Learned estimates of DFT results (not simulated directly)

* Pmmn RuB2(001) on P-3m1 Ta2C(10-10): ML-r2SCAN+rVV10 contact potential difference V_CPD -0.44 eV